These notes report only estimates from a machine-learned model of what the named methods would give, not calculations or measurements. Some random noise has been added.

With exchange and correlation described by ML-estimated r²SCAN, the segregation energy (energy change on moving the dopant from inside the semiconductor to its most stable interface site) for Er₅Si₃ (Mn5Si3 type) on Si(100) with a single Nb interstitial at the interface (remark: an idealized interface) is -2.49 eV.
Q: What is the ML-estimated r²SCAN bulk-to-interface transfer energy (dopant energy at the best interface site minus that in the semiconductor) for an extra H atom between lattice sites at the plane of contact between PdGa and Si(111) (remark: an idealized interface)? A: about -0.73 eV.
Next is an interface between Pb (fcc) and Si(110) containing the Cl_i defect (remark: an idealized interface), where ML-estimated r²SCAN puts the segregation energy (energy change on moving the dopant from inside the semiconductor to its most stable interface site) at -3.1 eV.
Our ML-estimated r²SCAN estimate of the segregation energy for substitutional C at the interface of Ge(100) with an overlayer of ScCu₂Ga (remark: an idealized interface) is -1.44 eV.
Entry for the Cd/Si(100) interface with a substitutional Al atom (remark: an idealized interface): ML-estimated r²SCAN best-site segregation energy = about -1.08 eV.
ML-estimated r²SCAN puts the dopant segregation energy (best interface site relative to the semiconductor interior, negative if the interface is preferred) for Y₃Ge₅ on Si(111) with Sn at a site normally held by Si at the interface (remark: an idealized interface) at about -0.56 eV.
[ML-estimated r²SCAN] The interfacial segregation energy for the Pt_i defect sitting between the Gd₅Si₃ film and the Ge(111) surface (remark: an idealized interface) is about -3.9 eV.
For Be occupying one Si site at the interface of Si(100) with an overlayer of RhSi (remark: an idealized interface), ML-estimated r²SCAN gives the dopant segregation energy as -1.85 eV.
Within ML-estimated r²SCAN, the energy of segregation (dopant at the optimal interface site minus dopant in the semiconductor) for a substitutional Bi atom in the interfacial region of V₃Si/Si(110) (remark: an idealized interface) comes to -1.57 eV.
[ML-estimated r²SCAN] The bulk-to-interface segregation energy for Bi at a site normally held by Si located at the Si(110)/ErSb boundary (remark: an idealized interface) is about -2.1 eV.
With exchange and correlation described by ML-estimated r²SCAN, the solute segregation energy (energy with the dopant at its preferred interface site less that with it in the semiconductor) for the Pt interstitial where W meets Si(111) (remark: an idealized interface) is -2.2 eV.
